ML-r2SCAN+rVV10 gives 47.2HfO₂-25.6ZrO₂-24.6SiO₂-2.6Al₂O₃ glass (mol%) (remark: a learned potential made the glass) a formation energy per atom (E_form) of -3.48 eV/atom.

ML-r2SCAN+rVV10 predicts that Ge₂₈S₇₂ glass (remark: a learned potential made the glass) has a formation energy per atom (E_form) of -0.22 eV/atom.